Machine-learning estimates, not calculations

When a single Cl interstitial adjacent to the K-on-Mg substitution in rock-salt MgO is calculated with ML-HSE06, the binding energy (positive if they attract) (between neutral defects) is 3.34 eV. When substitutional manganese on the aluminum sublattice beside germanium at an aluminum site in wurtzite AlN (P63mc) is calculated with estimated HSE06, the reaction energy gain for Ge_Al(+1) + Mn_Al(-1) → Ge_Al–Mn_Al(0) is 0.6 eV. When the Cd_Hf-Re_Hf complex in monoclinic HfO2 is calculated with surrogate HSE06, the charge-conserving binding energy for Cd_Hf(-2) + Re_Hf(0) → Cd_Hf–Re_Hf(-2) is 0.16 eV. We ran ML-predicted HSE06 on Ga on Ti's site next to Na on Ti's site in anatase TiO2 and found that its stabilization energy of the pair in Ga_Ti(-1) + Na_Ti(-3) → Ga_Ti–Na_Ti(-4) is -0.18 eV. When F on O's site next to interstitial Li in monoclinic ZrO2 (P21/c) is calculated with ML-estimated HSE06, the reaction energy gain for F_O(+1) + Li_i(+1) → F_O–Li_i(+2) is -0.15 eV. We ran ML-estimated HSE06 on substitutional titanium on the silicon site adjacent to substitutional vanadium on the silicon site in 4H-CSi and found that its binding energy for E_F at midgap (isolated defects minus complex) is 0.21 eV. We ran ML-HSE06 on Ca on the Si sublattice immediately neighbouring substitutional P on the Ge site in zinc-blende SiGe (F-43m) (an ordered alloy) and found that its fixed-charge binding energy for Ca_Si(-2) + P_Ge(+1) → Ca_Si–P_Ge(-1) is 1.44 eV. When a complex of Ga replacing a Zr atom and Si in place of one Zr atom in HfZrO4 (Pc) (an ordered alloy) is calculated with estimated HSE06, the pair binding energy (Ga_Zr(-1) + Si_Zr(+1) → Ga_Zr–Si_Zr(0)) is 0.65 eV.